Surrogate-model predictions

Im-3m W(100) on P4/mmm K2PdCl4(001) / ML-predicted r2SCAN+rVV10 (remark: this method failed a lab check: work of separation) / interface separation energy 2.14 J/m²
ZrTe₂ (0001) (P3̄m1) on Y₂BiO₂ (001) (I4/mmm) / ML-predicted r2SCAN+rVV10 / interface separation energy 1.89 J/m²
Co (100) (Fm3̄m) on CuAl₂ (101) (I4/mcm) / ML-predicted r2SCAN+rVV10 / interface separation energy 3.67 J/m²
Si₂N₂O (110) (Cmc2₁) on NaScO₂ (0001) (R3̄m) / ML-predicted r2SCAN+rVV10 / interface separation energy 1.54 J/m²
Fm-3m PtSn2(111) on Fm-3m Pt(111) / ML-predicted r2SCAN+rVV10 / interface separation energy 2.64 J/m²
Ti₆Ge₅ (110) (Ibam) on TiIr₃ (111) (Pm3̄m) / ML-predicted r2SCAN+rVV10 / interface separation energy 4.88 J/m²
Fm-3m Cu(100) on Pnma Cr3C2(001) / ML-predicted r2SCAN+rVV10 / interface separation energy 3.79 J/m²
Ti₂GaC (0001) (P6₃/mmc) on HfIr₃ (111) (Pm3̄m) / ML-predicted r2SCAN+rVV10 / interface separation energy 5.45 J/m²
Pnnm Pd2B(010) on F-43m AgI(100) / ML-predicted r2SCAN+rVV10 (remark: this method failed a lab check: work of separation) / interface separation energy 1.21 J/m²
Fm-3m VN(100) on Pmmn CuTe(001) / ML-predicted r2SCAN+rVV10 / interface separation energy 0.62 J/m²
MgSiAs₂ (100) (I4̄2d) on ZnGeAs₂ (100) (I4̄2d) / ML-predicted r2SCAN+rVV10 / interface separation energy 2.09 J/m²
I4/mmm MoSi2(001) on Fm-3m Rb2SnCl6(100) / ML-predicted r2SCAN+rVV10 (remark: this method failed a lab check: work of separation) / interface separation energy 0.34 J/m²